amorphous Te34.2B1.1O54.4N10.4 by ML-r2SCAN+rVV10 (remark: a learned potential made the glass) -> formation energy -1.01 eV/atom
amorphous nickel-aluminum-nitrogen-hydrogen (35 at.% Ni, 10 at.% Al, 27 at.% N and 28 at.% H, ρ = 2.479 g/cm³) by ML-r2SCAN+rVV10 (remark: a learned potential made the glass) -> formation energy -0.12 eV/atom
amorphous iron-hafnium-cobalt-silicon (65 at.% Fe, 12 at.% Hf, 8 at.% Co and 15 at.% Si) by ML-DFT-r2SCAN (remark: a learned potential made the glass) -> formation energy -0.09 eV/atom
amorphous Sn31Al29Sb21Ge19 oxide by ML-r2SCAN+rVV10 (remark: a learned potential made the glass) -> formation energy -2.05 eV/atom
amorphous B24.5Si11.3Ta3.1O48.8N12.2 by ML-r2SCAN+rVV10 (remark: a learned potential made the glass) -> formation energy -2.31 eV/atom
amorphous Ta-Nb-Si-O (cation ratio Ta:Nb:Si = 50:41:9) by ML-r2SCAN+rVV10 (remark: a learned potential made the glass) -> formation energy -2.93 eV/atom
amorphous Ni51Al31Ti18 oxide by ML-r2SCAN+rVV10 (remark: a learned potential made the glass) -> formation energy -2.54 eV/atom
amorphous Si63P23Al14 oxide by ML-r2SCAN+rVV10 (remark: a learned potential made the glass) -> formation energy -2.83 eV/atom
amorphous Sn41Ga33Ta26 oxide by ML-r2SCAN+rVV10 (remark: a learned potential made the glass) -> formation energy -2.19 eV/atom
amorphous B61Si22Al17 oxynitride with 34% N by ML-r2SCAN+rVV10 (remark: a learned potential made the glass) -> formation energy -2.08 eV/atom
amorphous Zr-Si-Ti-Y-O (cation ratio Zr:Si:Ti:Y = 44:21:20:15) by ML-r2SCAN+rVV10 (remark: a learned potential made the glass) -> formation energy -3.48 eV/atom
amorphous (Ti0.6Si0.4)O2 by ML-r2SCAN+rVV10 (remark: a learned potential made the glass) -> formation energy -3.13 eV/atom
amorphous tin-gallium-antimony (75 at.% Sn, 6 at.% Ga and 19 at.% Sb) by ML-r2SCAN+rVV10 (remark: a learned potential made the glass) -> formation energy 0.12 eV/atom
amorphous La72Ta28 oxide by ML-r2SCAN+rVV10 (remark: a learned potential made the glass) -> formation energy -3.59 eV/atom
amorphous Sc67Al21Co12 oxynitride with 40% N by ML-r2SCAN+rVV10 (remark: a learned potential made the glass) -> formation energy -2.67 eV/atom
amorphous Si-Zr-Al-O (cation ratio Si:Zr:Al = 71:18:11) by ML-r2SCAN+rVV10 (remark: a learned potential made the glass) -> formation energy -3.09 eV/atom
amorphous Zn47Ge20Sc18Ag15 oxide by ML-r2SCAN+rVV10 (remark: a learned potential made the glass) -> formation energy -1.95 eV/atom
amorphous Sn49Ga31S20 oxide by ML-r2SCAN+rVV10 (remark: a learned potential made the glass) -> formation energy -1.85 eV/atom
amorphous Ga-doped TeO2 (13 cation % Ga) by ML-r2SCAN+rVV10 (remark: a learned potential made the glass) -> formation energy -1.19 eV/atom
amorphous Si84Fe16 oxide by ML-r2SCAN+rVV10 (remark: a learned potential made the glass) -> formation energy -2.87 eV/atom
amorphous iron-silicon-boron (78 at.% Fe, 6 at.% Si and 16 at.% B) by ML-DFT-r2SCAN (remark: a learned potential made the glass) -> formation energy 0.01 eV/atom
amorphous indium-germanium-silicon-tellurium (18 at.% In, 8 at.% Ge, 22 at.% Si and 52 at.% Te) by ML-r2SCAN+rVV10 (remark: a learned potential made the glass) -> formation energy -0.06 eV/atom
amorphous germanium-selenium-sulfur (60 at.% Ge, 16 at.% Se and 24 at.% S) by ML-r2SCAN+rVV10 (remark: a learned potential made the glass) -> formation energy -0.06 eV/atom
amorphous Al67Sb26Hf7 oxide by ML-r2SCAN+rVV10 (remark: a learned potential made the glass) -> formation energy -2.74 eV/atom